Output of a DFT surrogate for real and hypothetical materials (not calculations):

ML-DFT-r2SCAN predicts that tin in ruthenium at 750 K has a ΔG_seg (bulk → GB) of -0.69 eV.

ML-r2SCAN+U predicts that a neutral Ti vacancy in Ga2TiO4 [Imma] (Ti-rich) has a defect formation energy of 3.35 eV.

ML-DFT-r2SCAN gives hexagonal CaAl4S7(0001) surface [No. 179] an OOH adsorption energy (r2SCAN) of 3.46 eV.

ML-DFT-r2SCAN predicts that tetragonal LaMnSiN(115) surface [No. 129] has a surface energy per unit area of 1.18 J/m2.

ML-DD-RSH-CAM predicts that a F vacancy defect in orthorhombic RaZnF4 [No. 36] (remark: further charges may be stable) has an acceptor level (0/−1) above Ev of 8.21 eV.

ML-DFT-r2SCAN gives non-crystalline As11Fe18Te71 (remark: a learned potential made the glass) a static relative permittivity εr of 28.1.

ML-DFT-r2SCAN predicts that monoclinic Ac4SnGeMo2O16 [No. 13] has a me* of 5.1 m0.

ML-r2SCAN+rVV10 gives the (20-1) surface of Au3Co7 [C2/m] a work function Φ of 4.84 eV.

ML-r2SCAN+rVV10 predicts that non-crystalline As30Ge8Se53Si9 (remark: a learned potential made the glass) has an E_form of -0.14 eV/atom.

ML-DFT-r2SCAN gives monoclinic In2ThSe3(001) surface [No. 11] a surface energy per unit area of 0.08 J/m2.

ML-r2SCAN with HSE06's shift gives amorphous Ge21Sb21Te55S3 (remark: a learned potential made the glass; this method failed a lab check) a predicted Tauc gap of 0.59 eV.

ML-DFT-r2SCAN predicts that tetragonal Ba2TlCuSe2F2 [No. 115] has a hole effective mass of 1.26 m0.

ML-r2SCAN+U gives AgFePO4 [Imma] (at 300 K) a kL (no isotope scattering) of 1.96 W/m-K.

ML-r2SCAN+rVV10 predicts that a pair of As_Th and Th_As antisite defects in rhombohedral Th2GeAs [No. 166] (charge: 0) has a formation energy of a close antisite pair of 7.98 eV.

ML-r2SCAN+rVV10 predicts that monoclinic K4ZnTe2Se6 [No. 5] has a bulk modulus of 18.9 GPa.

an ML model of the study of adsorption in HSE06 (starting from r2SCAN's structures) gives orthorhombic TaCr11Si24(001) surface [No. 22] a H adsorption energy (HSE06) of -0.35 eV.

ML-r2SCAN+rVV10 with HSE06 band edges predicts that a film of Al4C3 (0001) on trigonal GeO2 (10-11) has a valence band lineup (film measured from the substrate) of 3.55 eV.

ML-r2SCAN+U gives monoclinic Cr8PaTiSn7As7O48 [No. 5] a me* of 3.8 m0.

ML-DFT-r2SCAN gives triclinic Rb8GdY4Tm3O16 [No. 2] (at 300 K) a kL (no isotope scattering) of 3.7 W/m-K.

ML-r2SCAN+rVV10 with HSE06 band edges gives a Ru (10-11) contact to MoSi2N4 monolayer (remark: this method failed a lab check) a ΦBn of 0.09 eV.

ML-DFT-r2SCAN gives amorphous Fe45B27Nb24Ta4 (remark: a learned potential made the glass) a density ρ of 8.09 g cm⁻³.

ML-DFT-HSE06 predicts that a Be vacancy defect in rhombohedral Rb4BeP2 [No. 166] (remark: further charges may be stable) has an acceptor level (0/−1) above Ev of 1.50 eV.

ML-DFT-r2SCAN gives orthorhombic ZnVF7(101) surface [No. 74] (from the bulk band edges) an ionization potential (IP) of 9.61 eV.

ML-DFT-r2SCAN gives TiSc2B6 [P6/mmm] an unscreened plasma frequency of 4.88 eV.